Formula, Method, Grain boundary segregation free energy [eV]
Hg in Cu at 400 K, ML-DFT-r2SCAN, -0.55